Calculated results with some random noise added

* 2H-molybdenum disulphide (P6₃/mmc), Nb–vacancy complex (Nb(Mo)–Vac(S)): approximate HSE (0/-) defect level above the top of the valence band 0.28 eV
* θ-Al2O3 (C2/m), Si on Al's site next to a vacancy of O: approximate HSE (0/-) defect level above the top of the valence band 6.13 eV
* alpha-quartz silica (P3₂21), F–vacancy complex (F(O)–Vac(Si)): approximate HSE (0/-) defect level above the top of the valence band 3.88 eV
* monoclinic HfO2 (P21/c), Ti on Hf's site next to Y on Hf's site: approximate HSE (0/-) defect level above the top of the valence band 0.6 eV
* 4H-silicon carbide, P–vacancy complex (P(Si)–Vac(Si)): approximate HSE (remark: P_Si–v_Si(+1) can rearrange into a lower defect; P_Si–v_Si can rearrange into a lower defect) (+/0) defect level above the top of the valence band 0.88 eV
* hexagonal lanthana (P3̄m1), Ge–H complex (Ge(La)–Hᵢ): approximate HSE (remark: the host may rearrange around Ge_La–H_i(-2); some electrons of Ge_La–H_i(-3) may be the host's own; the host may rearrange around Ge_La–H_i(-3)) (2-/3-) defect level above the top of the valence band 4.92 eV
* beta-silicon nitride (P6₃/m), Mg–Ti complex (Mg(Si)–Ti(Si)): approximate HSE (-/2-) defect level above the top of the valence band 1.54 eV
* β-gallium(III) oxide, Hf–Li complex (Hf(Ga)–Li(Ga)): approximate HSE (0/-) defect level above the top of the valence band 1.15 eV
* monoclinic ZrO2 (P21/c), Al on Zr's site next to N on O's site: approximate HSE (3+/2+) defect level above the top of the valence band 1.66 eV
* diamond cubic silicon, As–P complex (As(Si)–P(Si)): approximate HSE (2+/+) defect level above the top of the valence band 0.49 eV
* zincite (zinc oxide), Cu–S complex (Cu(Zn)–S(O)): approximate HSE (remark: Cu_Zn–S_O can rearrange into a lower defect; at or just beyond a band edge in HSE06) (0/-) defect level above the top of the valence band 2.44 eV
* HfZrO4 (Pc), interstitial O next to interstitial O, an ordered alloy: approximate HSE (remark: O_i–O_i(-4) may not be converged) (0/4-) defect level above the top of the valence band 2.47 eV